Surrogate-model predictions

Formula & System & Theory & Binding energy in the neutral charge state [eV] \\
\hline
polar orthorhombic HfO2 & substitutional Fe on the Hf site immediately neighbouring Ta on the Hf sublattice & estimated HSE06 & 3.59 \\